ML-HSE06 + spin-orbit coupling gives the GaAsP (37.5% P)/AlGaAs (93.75% Al) heterojunction, pseudomorphic on InP(001) (remark: this method failed a lab check) an electron barrier from GaAs₀.₆₂₅P₀.₃₇₅ into Al₀.₉₃₇₅Ga₀.₀₆₂₅As of 0.21 eV.
ML-HSE06 + spin-orbit coupling predicts that In0.8125Ga0.1875As0.1875P0.8125/Zn0.1875Cd0.8125S0.625Te0.375 on In0.9375Ga0.0625P(001) (remark: this method failed a lab check) has an electron barrier from In₀.₈₁₂₅Ga₀.₁₈₇₅As₀.₁₈₇₅P₀.₈₁₂₅ into Zn₀.₁₈₇₅Cd₀.₈₁₂₅S₀.₆₂₅Te₀.₃₇₅ of 0.00 eV.
ML-HSE06 + spin-orbit coupling predicts that the CdMgTe (50% Cd)/Hg₀.₅Mg₀.₅S₀.₁₂₅Se₀.₁₂₅Te₀.₇₅ heterojunction, pseudomorphic on CdTe(001) (remark: this method failed a lab check) has an electron barrier from Cd₀.₅Mg₀.₅Te into Hg₀.₅Mg₀.₅S₀.₁₂₅Se₀.₁₂₅Te₀.₇₅ of -0.84 eV.
ML-HSE06 + spin-orbit coupling predicts that In0.4375Ga0.5625As/In0.5Al0.5As on InP(001) (remark: this method failed a lab check) has an electron barrier from In₀.₄₃₇₅Ga₀.₅₆₂₅As into In₀.₅Al₀.₅As of 0.50 eV.